Estimates for ideal, clean interfaces

P4/mmm NbIr(110) on P4/mmm MnIr(110) by ML-r²SCAN+rVV10 -> ideal work of separation 4.91 J m-2
Ta(100)/Re(10-10) by ML-r²SCAN+rVV10 -> ideal work of separation 5.36 J m-2
Au(110)/Sr₂NI(0001) by ML-r²SCAN+rVV10 (remark: this method failed a lab check: work of separation) -> ideal work of separation 0.4 J m-2
P21212 Pd7Se4(010) on I4/mmm TiGa3(101) by ML-r²SCAN+rVV10 -> ideal work of separation 2.99 J m-2
Cs₂S₃(110)/CdF₂(111) by ML-r²SCAN+rVV10 -> ideal work of separation 0.45 J m-2
GeSe(100)/SrCeN₂(10-14) by ML-r²SCAN+rVV10 -> ideal work of separation 1.04 J m-2
Rh(111)/CoF₂(100) by ML-r²SCAN+rVV10 (remark: this method failed a lab check: work of separation) -> ideal work of separation 0.73 J m-2
interface between Ce(111) and molybdenum disilicide-type MoSi₂(101) by ML-r²SCAN+rVV10 (remark: this method has passed no lab check, and failed one on pairs that react) -> ideal work of separation 3.28 J m-2
Cr(100)/ZrOS(100) by ML-r²SCAN+rVV10 (remark: this method failed a lab check: work of separation) -> ideal work of separation 2.12 J m-2
α-W(100)/Sm(0001) by ML-r²SCAN+rVV10 -> ideal work of separation 3.82 J m-2
TbVO₄(110)/TbPO₄(100) by ML-r²SCAN+rVV10 -> ideal work of separation 0.88 J m-2
Pd(111)/Co₂MnGa(111) by ML-r²SCAN+rVV10 -> ideal work of separation 4.48 J m-2
MoSi₂(110)/RbLaO₂(0001) by ML-r²SCAN+rVV10 (remark: this method failed a lab check: work of separation) -> ideal work of separation 0.47 J m-2
Nb₃B₄(001)/Co₂Si(100) by ML-r²SCAN+rVV10 -> ideal work of separation 5.86 J m-2
Sr(10-11)/ScSe(100) by ML-r²SCAN+rVV10 -> ideal work of separation 0.91 J m-2
ZrSe₃(001)/Cs₂ZrCl₆(110) by ML-r²SCAN+rVV10 -> ideal work of separation 0.19 J m-2